Predictions of a model fitted to DFT for real and hypothetical materials (not first-principles results):

rhombohedral AuCuLa₆ (No. 166) by ML-r2SCAN -> absorption of a small sphere in water (700 to 1350 nm) 3.80 μm²/μm³